Surrogate-model predictions

[estimated r2SCAN+rVV10] Fm-3m NdSe(100) on I4/mcm TiSb2(101): work of separation = 1.3 J/m²
[estimated r2SCAN+rVV10] Cu (111) (Fm-3m) on a SrMg (100) (Pm-3m) substrate: work of separation = 2.1 J/m²
[estimated r2SCAN+rVV10] Al2SiO5 (001) covered by Ce (001) (remark: this method failed a lab check: a work of adhesion's change between two substrates): work of separation = 2.1 J/m²
[estimated r2SCAN+rVV10] HfN (001) covered by CuPd (110) (remark: this method has passed no lab check, and failed one on pairs that react): work of separation = 3.4 J/m²
[estimated r2SCAN+rVV10] Bi4Se3 (0001) (R-3m) on a Rb2O (111) (Fm-3m) substrate (remark: this method failed a lab check: work of separation): work of separation = 0.4 J/m²
[estimated r2SCAN+rVV10] NbN (10-10) (P-6m2) on a Sr2In2O5 (100) (Ima2) substrate (remark: this method failed a lab check: work of separation): work of separation = 1.7 J/m²
[estimated r2SCAN+rVV10] W (100) (Pm-3n) on a Nb3Se4 (11-20) (P6_3/m) substrate: work of separation = 2.2 J/m²
[estimated r2SCAN+rVV10] Cu2SnTe3 (101) (Imm2) on an YbIn (100) (Pm-3m) substrate: work of separation = 1.5 J/m²
[estimated r2SCAN+rVV10] Fm-3m Au(111) on Pnma Ru4Si3(010): work of separation = 2.7 J/m²
[estimated r2SCAN+rVV10] Ti(0001) on PbWO4(101) (scheelite structure) (remark: this method failed a lab check: a work of adhesion's change between two substrates): work of separation = 2.3 J/m²
[estimated r2SCAN+rVV10] CrB4 (101) (Pnnm) on a Ti (10-11) (P6_3/mmc) substrate: work of separation = 5.3 J/m²
[estimated r2SCAN+rVV10] Pm-3m RbCaF3(100) on C2/c LuNbO4(110): work of separation = 1.2 J/m²